BiSbSe3 (P2/m), Se migration by the interstitial mechanism, path: the easiest by ML-r2SCAN+rVV10 on a learned potential's paths => Em 0.40 eV